# A fitted model's guesses for materials that may not exist (not calculations)

Calculations on GaAs/Ge0.125Si0.875, strained to In0.75Al0.25P (001) with ML-HSE06 with spin–orbit coupling (remark: this method failed a lab check) yield a ΔEv (GaAs relative to Si0.875Ge0.125) of 0.0 eV.